junction between SrGeO3 and CaZrO3, strained to PrScO3 (001) by an ML model of a dielectric-dependent hybrid with spin–orbit coupling (remark: this method failed a lab check) => electron barrier from the first layer into the second 3.49 eV
In-Ti compound In7Ti in No. 166 by ML-r2SCAN => estimated band gap 0.00 eV
GdScO3 in Ibca by ML-HSE06 => estimated band gap 5.38 eV
Na3Zr8N12 (sodium zirconium nitride) in No. 98 by ML-HSE06 => estimated band gap 0.00 eV
C2GeSV4 in No. 187 by ML-r2SCAN (remark: without LO-TO splitting) => highest zone-center phonon 641 cm-1
ScNbN2 in P63/mmc, (10-11) surface by ML-r2SCAN => surface energy 2.59 J/m2
As2H15C16O3 in P-3m1 by ML-r2SCAN+rVV10 => bulk modulus 15.3 GPa
AuCu3/AlSb(001) stack by ML-r2SCAN => interface energy 0.61 J/m²